{"formula": "CuAu-type NbIr (101)/orthorhombic Sb2S3 (101)", "xc": "ML-r2SCAN+rVV10 with HSE06 band edges", "remark": "this method failed a lab check", "electron barrier [eV]": 0.90}
{"formula": "Y2LuScO6", "sg": "P-1", "xc": "ML-DFT-HSE06", "shear modulus [GPa]": 75}
{"formula": "ZnO (0001) covered by RhBi2", "xc": "ML-DFT-r2SCAN", "interface energy [J/m²]": 1.16}
{"formula": "Pm-3m MgAg(110) on P-3m1 Sm2O2S(01-11)", "xc": "ML-r2SCAN+rVV10", "remark": "this method failed a lab check", "work of separation [J/m²]": 0.82}
{"formula": "face-centered cubic Au (111) on tetragonal TiSb2 (112)", "xc": "ML-r2SCAN+rVV10", "remark": "this method failed a lab check", "work of separation [J/m²]": 1.80}
{"formula": "Cs4(NO3)2·3H2O", "sg": "C2/c", "xc": "ML-r2SCAN+rVV10", "hole mass [m_e]": 25.8}
{"formula": "Mo3Fe/HfO2", "xc": "ML-DFT-r2SCAN", "remark": "a learned potential made the glass; this method failed a lab check", "effective work function [eV]": 3.88}
{"formula": "Ba9Sr7Si3Pt3", "sg": "P4mm", "case": "(100) surface", "xc": "ML-DFT-r2SCAN", "surface energy [J/m²]": 0.41}
{"formula": "C6H4SBr2", "sg": "P21/c", "xc": "ML-r2SCAN+rVV10", "mean electron effective mass [electron masses]": 3.8}
{"formula": "BaTiSiO5", "sg": "C2/c", "case": "interstitial Cu", "xc": "ML-DFT-HSE06", "remark": "further charges may be stable", "transition level above valence band (+1/0) [eV]": 3.80}
{"formula": "GaSb0.3125P0.6875/Al0.6875Ga0.3125As0.3125P0.6875 heterostructure (substrate: GaAs(001))", "xc": "ML-HSE06 + spin-orbit coupling", "remark": "this method failed a lab check", "hole barrier from the first layer into the second [eV]": 0.77}
{"formula": "LiAuBr4", "sg": "P21/c", "xc": "ML-DFT-HSE06", "electronic permittivity": 4.71}
{"formula": "Ti2CdN", "sg": "P-3m1", "xc": "ML-DFT-r2SCAN", "formation energy [eV per atom]": -1.09}
{"formula": "amorphous Ni31Si25Al23Zr21 oxide", "xc": "ML-DFT-r2SCAN", "remark": "a learned potential made the glass", "static dielectric constant": 10.5}
{"formula": "Zn4Ag2Ir3Au3", "sg": "P4mm", "xc": "ML-DFT-r2SCAN", "plasma frequency [eV]": 5.03}
{"formula": "bilayer Ta2O5", "xc": "ML-r2SCAN+rVV10", "remark": "this method failed a lab check", "work of separation [J/m²]": 0.434}
{"formula": "Hf3Ti9SnP4Pb3", "sg": "I-4", "xc": "ML-DFT-r2SCAN", "predicted band gap [eV]": 0.00}
{"formula": "K2Mg3Sn2", "sg": "Ibam", "xc": "ML-r2SCANh", "formation energy [eV per atom]": -0.26}
{"formula": "Mo3V(104) slab", "sg": "P4/mmm", "xc": "ML-DFT-r2SCAN", "work function [eV]": 4.55}
{"formula": "CuSnO3", "sg": "R-3", "xc": "ML-r2SCAN+rVV10", "predicted band gap [eV]": 1.00}
{"formula": "Li2AgSiO4", "sg": "I-42m", "xc": "ML-DFT-r2SCAN", "electronic permittivity": 4.78}
{"formula": "KAg3O2", "sg": "Ibam", "xc": "ML-DFT-r2SCAN", "static dielectric constant": 8.3}
{"formula": "a-SiO2/a-HfO2 interface with Gd–Y oxide interlayer (cation ratio 75:25)", "xc": "ML-DFT-r2SCAN", "remark": "a learned potential made the glass; this method failed a lab check; the HfO2 is largely crystalline", "threshold shift [V]": -0.439}
{"formula": "CaSnO3/PbHfO3 heterostructure (substrate: LaScO3(001))", "xc": "an ML model of a dielectric-dependent hybrid + spin-orbit coupling", "remark": "this method failed a lab check", "electron barrier from the first layer into the second [eV]": 0.29}